Typical value at room temperature, ML-estimated band gap energy of P4/nmm CdYAsO: 0.26 eV
Quick answer: Be2GeH2O5 has a room-temperature ML-estimated band gap energy of 6.86 eV.
The ML-estimated fundamental gap of Ca2SbPtO6 lies near 2.03 eV.
The ML-estimated band gap of InCuSe0.2S1.8 is close to 0.71 eV.
NiGaON (RT): ML-estimated band gap E_g = 2.19 eV
Subject: ZnRb4As2 (R-3m) ML-estimated fundamental band gap
Hi, the value is 1.24 eV.
Y0.8Er1.2Pt2O7 (Fd-3m) / ML-estimated energy gap / 2.9 eV
Near room temperature, the ML-estimated bandgap of B1.7Fe0.3O3 [C2/m] is 2.60 eV.